Estimated by a model fitted to DFT

wurtzite ZnO (P63mc), Be on Zn's site next to N on O's site / ML-estimated HSE06 / complex binding energy (Be_Zn^0 + N_O^-1 → (Be_Zn-N_O)^-1, positive = bound): -0.04 eV
GaInO4Zn (No. 10), complex of a vacant gallium site and a gallium-on-zinc antisite, modeled as an ordered alloy / ML-HSE06 (remark: shallow levels aren't counted) / charge-state transition level (+1/-2) referenced to the VBM: 1.33 eV
AlN, complex of a silicon-for-aluminum substitution and a lanthanum-for-aluminum substitution / ML-HSE06 (remark: shallow levels aren't counted) / acceptor ionization energy (0/-1): 5.34 eV
m-O2Zr, complex of a native zirconium interstitial and potassium in an interstitial position / ML-predicted HSE06 / complex binding energy (EF = Ev + Eg/2, positive = bound): -0.42 eV
ZrSiO4 (I41/amd), La on Zr's site next to a vacancy of Si / ML-estimated HSE06 (remark: shallow levels aren't counted) / charge-state transition level (-1/-2) referenced to the VBM: 2.57 eV
monoclinic HfO2 (No. 14), complex of a silicon-for-oxygen substitution and a lanthanum-for-hafnium substitution / estimated HSE06 / complex binding energy (La_Hf^-1 + Si_O^-1 → (La_Hf-Si_O)^-2, positive = bound): 0.24 eV
AlAs, complex of a niobium-for-aluminum substitution and a carbon-for-aluminum substitution / ML-predicted HSE06 / complex binding energy (p-type limit, EF = Ev, positive = bound): -0.46 eV
4H-CSi, complex of manganese in an interstitial position and an antimony-for-silicon substitution / ML-predicted HSE06 (remark: shallow levels aren't counted) / charge-state transition level (+2/+1) referenced to the VBM: 1.54 eV